Estimates, from a fitted model

For each compound: ML-estimated band-gap energy [eV]; ML-estimated elastic modulus [GPa]; ML-estimated coefficient of thermal conductivity [W/(m K)]
Nd₂KAsO₇ = 4.7 119 1.9
Bi₂Te₂.₅₅S₀.₄₅ = 0.25 48.7 1.0
RbAg2.85K0.15S2 = 1.4 34.7 0.35
In₃O₅N = 2.8 145 4.4
Ag₂Fe₂Se₃I₂ = 0.9 28.4 1.5
Bi₂Rb₃F₉ = 4.8 39.7 0.75
Y₀.₈₅Ce₀.₁₅H₀.₂O₁.₄ = 3.0 171 2.8
S7Br2Nd2 = 2.3 38.9 1.1
Ge₀.₁₂Sb₁.₈₈S₃ = 1.7 37.1 1.0
Na3Li2Cd2SbAs2 = 0.8 52 1.3
SnCd₇AsP₅ = 0.79 72 1.7
Bi₄Nb₁.₆P₀.₄O₁₁ = 3.0 103 1.1
Zn₁.₈Cd₁.₂P₂ = 1.0 79 2.1
HfI₂.₇₅Br₀.₂₅ = 0.8 24.4 0.73
C₁₆H₈Br₂B₂O₂ (P2₁/c, no. 14) = 2.3 14.9 2.7
Ga₅Cd₄KTe₁₂ = 1.6 35.0 0.9
Fe₂BiCeO₆ = 1.7 163 2.9
YbKTe₂ = 1.6 41.2 1.4
Rb4FeO3 (P-1) = 1.9 29.8 1.3
K3ScTe3 = 2.1 19.2 1.0
La₂K₂Sb₂Se₉ = 1.5 35.0 0.74
ZnCs₂Ge₃O₈ = 5.0 62 1.8
Mg₂TbO₅ = 4.5 198 4.1
Eu0.93Sr0.07Cd2As2 (P-3m1) = 0.79 74 2.4